# A fitted model's guesses for known or invented materials

Ca3SnB in Pm by ML-r²SCAN, quasi-harmonic to first order → mean linear thermal expansion at 300 K by r2SCAN 14.8 10⁻⁶/K
ordered Ba0.5Ca0.5Si in Amm2 by ML-r²SCAN, quasi-harmonic to first order → mean linear thermal expansion at 300 K by r2SCAN 14.1 10⁻⁶/K